Estimates, from a fitted model

For each compound: ML-estimated characteristic Debye temperature [K]; ML-estimated incompressibility [GPa]; ML-estimated Young's modulus [gigapascals]; ML-estimated highest optical mode frequency [cm^-1]; ML-estimated volume per atom [Å³]
Mn₀.₆₇₆₇Fe₀.₂₉Ga₀.₃Pd₀.₀₃₃₃ = 380 123 164 266 13.12
TeCl₁₃ = 140 7.6 10.2 522 28.9
Ba₂LuSe₆Ir [P2₁/c, no. 14] = 190 57 60 235 26.4
Cu₅Al₂Pt₅ = 300 197 193 325 13.51
Ca₅Ge₂N₆ [C2/c, no. 15] = 480 102 133 752 14.99
YbGaAu₄ = 170 116 86 204 18.20
KNaSr₂C₂O₄ = 330 47.8 61 1469 16.08
LaNi3Ga2 = 350 113 141 258 15.98
BaGaSn = 230 39.8 67 199 31.5
TaPdInC = 290 183 178 603 14.76
Fe3C0.99N0.01 = 440 174 195 651 9.68
Hf₂CuCl = 250 94 115 262 19.04
Pb1.8Bi0.2Ge = 130 45.6 38.9 158 28.9
SrCdNi = 210 45.6 55 194 24.1
Ba₃CO₉Ru₂ = 310 90 85 1241 14.24
Se₃.₆Ni₀.₈₅P₂S₀.₄ = 200 26.7 40.3 504 22.4
CeCrSn₃ = 190 65 88 227 23.7
PrAsS = 320 85 112 284 22.6
Ti₂AlC₀.₅₉N₀.₄₁ = 730 153 287 659 13.46
Ga₄Ag = 250 66 68 211 18.38
TlSe₂ = 140 24.6 27.9 241 28.0
SiTaNi2 = 290 217 199 340 12.56
DyHoSi = 280 69 115 256 24.8
Mn2.6334Lu0.0266Rh5B2 = 350 213 222 489 12.26
Nb₄GeAu = 330 196 233 292 17.24
ErCoSn₅ = 240 78 93 211 22.8
MnN₃NbSc [Fm3̄m, no. 225] = 590 207 311 625 10.79
CaP₇Ir₃ = 420 171 234 494 15.99
LaNi₂O₂C = 380 137 152 1004 12.78
H₁₈Nb₇CuC₇O = 480 97 129 2205 8.18
NbReSi0.25Al0.75 = 390 237 314 453 15.31
BaK₂TiS₃Se = 210 24.5 32.4 450 29.0